Calculated results with some random noise added

α-GaN, O_N–C_N center by approximate HSE06 -> association energy for (C_N-O_N)^0 formed from C_N^1- + O_N^1+ (positive means attraction) 0.92 eV
4H-CSi, F_i–Al_Si center by approximate HSE06 -> association energy for E_F at the CBM (positive means attraction) -0.08 eV
monoclinic HfO2 in P2_1/c, monoclinic, Ti_Hf–Mg_Hf center by approximate HSE06 -> association energy for (Mg_Hf-Ti_Hf)^3- formed from Mg_Hf^2- + Ti_Hf^1- (positive means attraction) -0.15 eV